{"compound": "amorphous As93Ti4Mg3 oxynitride with 39% N", "method": "ML-r2SCAN", "remark": "a learned potential made the glass", "per-atom formation energy [eV/atom]": -1.23}
{"compound": "glassy S-Sb-Te-Si (36 at.% Sb, 14 at.% Te and 9 at.% Si, balance S)", "method": "ML-r²SCAN+D3", "remark": "a learned potential made the glass", "per-atom formation energy [eV/atom]": -0.25}
{"compound": "glassy SiAlTaON (26.9 at.% Si, 5.1 at.% Al, 4.4 at.% Ta, 46.5 at.% O and 17.2 at.% N)", "method": "ML-r2SCAN", "remark": "a learned potential made the glass", "per-atom formation energy [eV/atom]": -2.34}
{"compound": "amorphous Y50Si33Sr17 oxynitride with 37% N", "method": "ML-r2SCAN", "remark": "a learned potential made the glass", "per-atom formation energy [eV/atom]": -2.67}
{"compound": "glassy silicon aluminum tantalum oxide (Si0.81Al0.11Ta0.08O1.985)", "method": "ML-r2SCAN", "remark": "a learned potential made the glass", "per-atom formation energy [eV/atom]": -2.93}
{"compound": "glassy Se-Si (42 at.% Si, balance Se)", "method": "ML-r²SCAN+D3", "remark": "a learned potential made the glass", "per-atom formation energy [eV/atom]": -0.33}
{"compound": "amorphous As29Ga6Te55Se10", "method": "ML-r²SCAN+D3", "remark": "a learned potential made the glass", "per-atom formation energy [eV/atom]": 0.03}
{"compound": "amorphous Si74Mg26 oxynitride with 38% N", "method": "ML-r2SCAN", "remark": "a learned potential made the glass", "per-atom formation energy [eV/atom]": -2.14}
{"compound": "glassy Se-Si-Ga-Sb (16 at.% Si, 16 at.% Ga and 5 at.% Sb, balance Se)", "method": "ML-r²SCAN+D3", "remark": "a learned potential made the glass", "per-atom formation energy [eV/atom]": -0.44}
{"compound": "glassy S-Ga-Sr (16 at.% Ga and 15 at.% Sr, balance S)", "method": "ML-r²SCAN+D3", "remark": "a learned potential made the glass", "per-atom formation energy [eV/atom]": -0.80}
{"compound": "glassy Ge-Te-S-Sb (30 at.% Te, 26 at.% S and 13 at.% Sb, balance Ge)", "method": "ML-r²SCAN+D3", "remark": "a learned potential made the glass", "per-atom formation energy [eV/atom]": -0.07}
{"compound": "glassy GeTe3", "method": "ML-r²SCAN+D3", "remark": "a learned potential made the glass", "per-atom formation energy [eV/atom]": 0.08}
{"compound": "glassy SiSrON (31.2 at.% Si, 6.8 at.% Sr, 47.7 at.% O and 14.3 at.% N)", "method": "ML-r2SCAN", "remark": "a learned potential made the glass", "per-atom formation energy [eV/atom]": -2.51}
{"compound": "glassy Ti-doped SiO2 (12 cation % Ti)", "method": "ML-r2SCAN", "remark": "a learned potential made the glass", "per-atom formation energy [eV/atom]": -2.94}
{"compound": "glassy germanium aluminum titanium oxide (Ge0.6Al0.26Ti0.14O1.87)", "method": "ML-r2SCAN", "remark": "a learned potential made the glass", "per-atom formation energy [eV/atom]": -2.49}
{"compound": "glassy Ge-Se-Mn-S-As (22 at.% Se, 20 at.% Mn, 20 at.% S and 8 at.% As, balance Ge)", "method": "ML-r²SCAN+D3", "remark": "a learned potential made the glass", "per-atom formation energy [eV/atom]": -0.38}
{"compound": "amorphous As37Ge13Se50", "method": "ML-r²SCAN+D3", "remark": "a learned potential made the glass", "per-atom formation energy [eV/atom]": -0.05}
{"compound": "amorphous Si12Se88", "method": "ML-r²SCAN+D3", "remark": "a learned potential made the glass", "per-atom formation energy [eV/atom]": -0.08}
{"compound": "glassy S-Sb-Si-Ge (29 at.% Sb, 14 at.% Si and 12 at.% Ge, balance S)", "method": "ML-r²SCAN+D3", "remark": "a learned potential made the glass", "per-atom formation energy [eV/atom]": -0.30}
{"compound": "glassy SiTiYON (29.2 at.% Si, 4 at.% Ti, 3.3 at.% Y, 47.6 at.% O and 15.9 at.% N)", "method": "ML-r2SCAN", "remark": "a learned potential made the glass", "per-atom formation energy [eV/atom]": -2.48}
{"compound": "glassy Se-Ge (33 at.% Ge, balance Se)", "method": "ML-r²SCAN+D3", "remark": "a learned potential made the glass", "per-atom formation energy [eV/atom]": -0.17}
{"compound": "amorphous Si11Ge22Se36S31", "method": "ML-r²SCAN+D3", "remark": "a learned potential made the glass", "per-atom formation energy [eV/atom]": -0.31}
{"compound": "glassy Se-Te-Sb (37 at.% Te and 25 at.% Sb, balance Se)", "method": "ML-r²SCAN+D3", "remark": "a learned potential made the glass", "per-atom formation energy [eV/atom]": -0.04}
{"compound": "amorphous Ge17Sb16Te67", "method": "ML-r²SCAN+D3", "remark": "a learned potential made the glass", "per-atom formation energy [eV/atom]": 0.04}